Ca2AlCeO6 in P-1 | ML-r2SCAN+U (remark: without LO-TO splitting) | ω_max(Γ): 747 cm⁻¹